These calculated values have been blurred a little, so none is exact

silicon, C on Si's site next to interstitial N
functional: approximate HSE06
position of the +1/0 level above the VBM: 0.56 eV